The numbers that follow are not calculations or measurements: all are machine-learned estimates of what the specified method would give. Some random noise has been added.

The value we adopt for the ML-predicted HSE06 stepwise interstitial binding energy of the dopant-decorated vacancy Al4V in germanium after capturing Cu at an interstitial site (remark: all defects neutral) is 1.9 eV.
With ML-predicted HSE06, the neutral-interstitial binding energy for Ge (Fd-3m) containing interstitial H attached to the vacancy-dopant cluster C4V is 3.5 eV.
Q: What is the ML-predicted HSE06 interstitial detachment energy (cost of moving the added interstitial far from the cluster, all species neutral) for the Pd_i defect added to a vacancy whose nearest neighbours include two Te in Ge (Fd-3m)? A: 2.5 eV.
For a system consisting of interstitial Ni added to a monovacancy with two Be substituted in its first shell in Ge, the ML-predicted HSE06 capture energy (drop in energy on adding one neutral interstitial to the neutral cluster) is 2.44 eV.
Our ML-predicted HSE06 estimate of the interstitial trapping energy for the defect in germanium made by adding a single H interstitial to the dopant-decorated vacancy CV (remark: all defects neutral) is 3.4 eV.
Property: binding energy (energy released when two neutral defects form a neutral pair); system: an interstitial Al atom in the first coordination shell of one W atom in place of a host Si atom in SiGe, ordered as zinc blende (the real alloy is random); ML-predicted HSE06 value: 3.9 eV.
With the ML-predicted HSE06 functional, the capture energy (drop in energy on adding one neutral interstitial to the neutral cluster) for a single Cu interstitial bound to the Zn2V complex in Si (Fd-3m) works out to about 2.7 eV.
For the neutral-state binding energy for one Fe atom in place of a host Ge atom immediately neighbouring W occupying one Ge site in SiGe, the ML-predicted HSE06 value is 0.9 eV.
ML-predicted HSE06 predicts the incremental binding energy (separate cluster and interstitial minus the combined complex, all neutral) for the C interstitial trapped by a vacancy decorated with three Mg on adjacent substitutional sites in Si to be 2.7 eV.
Method: ML-predicted HSE06; property: neutral-state binding energy; structure: SiGe, ordered as zinc blende (the real alloy is random) containing one W atom in an interstitial position and substitutional Nb on the Si site as nearest neighbours; value: 1.39 eV.
